According to ML-r2SCAN+rVV10 with HSE06 band edges, aluminum (111) bonded to Sr-terminated orthorhombic perovskite-structured strontium zirconate (010) has a Schottky barrier to the conduction band of 0.90 eV.
According to ML-r2SCAN+rVV10 with HSE06 band edges, aluminum (001) bonded to TiO2-terminated cubic perovskite-structured strontium titanate (001) has a Schottky barrier to the conduction band of 0.05 eV.
According to ML-r2SCAN+rVV10 with HSE06 band edges, gold (001) bonded to thortveitite-structured yttrium disilicate (110) has a Schottky barrier to the conduction band of 3.23 eV.
According to ML-r2SCAN+rVV10 with HSE06 band edges, Fe(110) on SrO(110) (rock salt structure) has a Schottky barrier to the conduction band of 1.22 eV.
According to ML-r2SCAN+rVV10 with HSE06 band edges, indium (101) bonded to bixbyite-structured yttrium oxide (110) has a Schottky barrier to the conduction band of 1.92 eV.
At the ML-r2SCAN+rVV10 with HSE06 band edges level, chromium (110) bonded to ilmenite-structured magnesium titanate (10−14) shows a Schottky barrier to the conduction band of 0.83 eV.
At the ML-r2SCAN+rVV10 with HSE06 band edges level, titanium (0001) bonded to ilmenite-structured magnesium titanate (10−14) shows a Schottky barrier to the conduction band of 0.75 eV.
According to ML-r2SCAN+rVV10 with HSE06 band edges, Sn(100) on ZrO2(210) (polar orthorhombic hafnia structure) has a Schottky barrier to the conduction band of 1.83 eV.